Machine-learning estimates, not calculations

* rhombohedral Pt2Te3 (0001)/rhombohedral perovskite PrAlO3 (0001) junction: ML-r2SCAN+rVV10 (remark: this method failed a lab check: work of separation) W_sep 0.41 J/m^2
* tetragonal FePt (100)/rhombohedral LaAlO3 (11-20) junction: ML-r2SCAN+rVV10 (remark: this method failed a lab check: work of separation) W_sep 1.77 J/m^2